Rough figures, taken from calculations and perturbed at random.

Applied to Mg on Hf's site next to Sc on Hf's site in HfO2 (Pca21) (remark: the host may rearrange around Mg_Hf(0)), approximate HSE gives the pair binding energy (positive means attraction) for neutral pair from neutral constituents as 1.25 eV.
The approximate HSE value of the pair binding energy (positive means attraction) for neutral pair from neutral constituents for a defect pair of a N-for-O substitution and a Si-for-Hf substitution in monoclinic hafnium oxide (P2₁/c) is about 0.7 eV.
When a defect pair of an Al-for-Sn substitution and a Zn-for-Sn substitution in cassiterite (tin dioxide) (remark: the host may rearrange around Al_Sn–Zn_Sn(0)) is treated with approximate HSE, the pair binding energy (positive means attraction) for neutral pair from neutral constituents is 1.18 eV.
If you need the pair binding energy (positive means attraction) for neutral pair from neutral constituents for a defect pair of a Sn vacancy and a H interstitial defect in rutile tin dioxide (P4₂/mnm) (remark: the host may rearrange around v_Sn–H_i(0); v_Sn–H_i can rearrange into a lower defect; v_Sn(0) can rearrange into a lower defect; the host may rearrange around v_Sn(0); v_Sn can rearrange into a lower defect), approximate HSE gives about 3.4 eV.
The table lists the approximate HSE pair binding energy (positive means attraction) for neutral pair from neutral constituents for In on Ga's site next to O on N's site in wurtzite GaN (P63mc) as about 0.03 eV.
At the approximate HSE level, the pair binding energy (positive means attraction) for neutral pair from neutral constituents for Ta on Mo's site next to a vacancy of Mo in 2H-MoS2 (P63/mmc) is about 0.1 eV.
Approximate HSE predicts the pair binding energy (positive means attraction) for neutral pair from neutral constituents for Sr on Hf's site next to Zr on Hf's site in HfO2 (Pca21) to be -0.15 eV.
